Estimated by a model fitted to DFT

1. monoclinic hafnia (P2₁/c, #14), Be at the Hf position adjacent to N at the O position (BeHf–NO): ML-predicted HSE binding energy (positive if they attract) (between neutral defects) 3.31 eV